Estimates for ideal, clean interfaces

Within ML-predicted r2SCAN+rVV10, P4/mmm FePt(001) on R-3m Y2C(0001) is found to have an interface separation energy of 3.5 J m-2.